Rough figures, taken from calculations and perturbed at random

compound, space group, system, functional, remark, result
monoclinic ZrO2, P21/c, vacancy of O next to a vacancy of O, approximate HSE, -, (2+/+) level relative to the valence band maximum 3.21 eV
α-quartz SiO₂, -, P_Si-V_O complex, approximate HSE, the host may rearrange around P_Si–v_O(+2), (2+/+) level relative to the valence band maximum 1.28 eV
HfZrO₄, Pc, "W_Hf-V_O complex, ordered arrangement of the alloy atoms", approximate HSE, some electrons of W_Hf–v_O(-4) may be the host's own; some electrons of W_Hf(-3) may be the host's own, E_bind for W_Hf³⁻ + V_O⁻ → (W_Hf–V_O)⁴⁻ (> 0 is attractive) 1.88 eV
monoclinic HfO2, P21/c, Hf vacancy, approximate HSE, the host may rearrange around v_Hf(0); the host may rearrange around v_Hf(-1), acceptor ionization energy (0/−) 1.57 eV
rhombohedral perovskite LaAlO₃, -, N_O-Hᵢ complex, approximate HSE, -, E_bind for N_O³⁺ + Hᵢ⁺ → (N_O–Hᵢ)⁴⁺ (> 0 is attractive) -0.3 eV
GaN, -, Ge_Ga-V_Ga complex, approximate HSE, -, E_bind for Fermi energy at the conduction band edge (> 0 is attractive) 1.26 eV
W, -, migration of the Al_W–V_W pair, approximate r²SCAN, -, migration energy (Em) for three-dimensional transport 1.86 eV
bixbyite In2O3, Ia-3, F on O's site next to Mo on In's site, approximate HSE, -, E_bind for Fermi energy at mid-gap (> 0 is attractive) -1.38 eV
4H-SiC, P6₃mc, Cl_C-P_Si complex, approximate HSE, -, (3+/2+) level relative to the valence band maximum 0.27 eV
CaF₂, Fm3̄m, "migration of the Mg_Ca–V_Ca pair, fluorite-type, q = -2", approximate r²SCAN, -, migration energy (Em) for three-dimensional transport 1.47 eV
Ge, -, N_Ge-P_Ge complex, approximate HSE, -, E_bind for N_Ge⁻ + P_Ge⁺ → (N_Ge–P_Ge)⁰ (> 0 is attractive) 1.43 eV
AlN, -, Ca_Al-Si_Al complex, approximate HSE, -, E_bind for Ca_Al⁺ + Si_Al⁺ → (Ca_Al–Si_Al)²⁺ (> 0 is attractive) 0.11 eV
wurtzite ZnO, P63mc, Ag on Zn's site next to a vacancy of O, approximate HSE, -, E_bind for Ag_Zn⁰ + V_O²⁺ → (Ag_Zn–V_O)²⁺ (> 0 is attractive) 0.86 eV
α-Al2O3, R-3c, Ti on Al's site next to interstitial H, approximate HSE, -, acceptor ionization energy (0/−) 5.27 eV
LiTaO₃, R3c, "migration of the F_O–V_O pair, rhombohedral, q = +1", approximate HSE, -, migration energy barrier E_mig (for transport at least along [1 2 1̄]) 2.12 eV
β-Ga2O3, C2/m, Ca on Ga's site next to In on Ga's site, approximate HSE, -, E_bind for Ca_Ga⁻ + In_Ga⁰ → (Ca_Ga–In_Ga)⁻ (> 0 is attractive) -0.16 eV